A fitted model's guesses for possibly hypothetical materials:

Calculations on tetragonal Y3HRu3Rh3 in P-421m, tetragonal with ML-r²SCAN yield an imaginary part of the dielectric constant due to interband transitions at 1 eV of 50.
With ML-r²SCAN, we obtain for orthorhombic Mg2Ir3In3 in Amm2, orthorhombic an imaginary part of the dielectric constant due to interband transitions at 1 eV of 32.
With ML-r²SCAN, we obtain for Ba3CoGePt4 in P-3m1 an imaginary part of the dielectric constant due to interband transitions at 1 eV of 20.
Calculations on Ti6WCo5 in Immm with ML-r²SCAN yield an imaginary part of the dielectric constant due to interband transitions at 1 eV of 22.
Calculations on orthorhombic CuAg6PdRh in Pmm2, orthorhombic with ML-r²SCAN yield an imaginary part of the dielectric constant due to interband transitions at 1 eV of 34.
Calculations on cubic NaMgCd4 in F-43m, cubic with ML-r²SCAN yield an imaginary part of the dielectric constant due to interband transitions at 1 eV of 55.
With ML-r²SCAN, we obtain for tetragonal Mg2TaAg3 in P4/mmm, tetragonal an imaginary part of the dielectric constant due to interband transitions at 1 eV of 30.
With ML-r²SCAN, we obtain for S3NbO in Pm-3m an imaginary part of the dielectric constant due to interband transitions at 1 eV of 3.7.
With ML-r²SCAN, we obtain for tetragonal YNiSb in I41md, tetragonal an imaginary part of the dielectric constant due to interband transitions at 1 eV of 19.
Calculations on monoclinic La3Rh4In2 in C2/m, monoclinic with ML-r²SCAN yield an imaginary part of the dielectric constant due to interband transitions at 1 eV of 30.
Calculations on hexagonal Hf2Zr2B3Pd in P-6m2, hexagonal with ML-r²SCAN yield an imaginary part of the dielectric constant due to interband transitions at 1 eV of 36.
Calculations on rhombohedral Ta3Ru4 in R-3, rhombohedral with ML-r²SCAN yield an imaginary part of the dielectric constant due to interband transitions at 1 eV of 36.
With ML-r²SCAN, we obtain for Hf4AlGaPd2Au12 in Cmcm an imaginary part of the dielectric constant due to interband transitions at 1 eV of 36.
With ML-r²SCAN, we obtain for tetragonal BaSrLa2Rh in P4/mmm, tetragonal an imaginary part of the dielectric constant due to interband transitions at 1 eV of 29.
With ML-r²SCAN, we obtain for triclinic PdPt6N3 in P1, triclinic an imaginary part of the dielectric constant due to interband transitions at 1 eV of 50.
With ML-r²SCAN, we obtain for Be2NiFe in P4/mmm an imaginary part of the dielectric constant due to interband transitions at 1 eV of 36.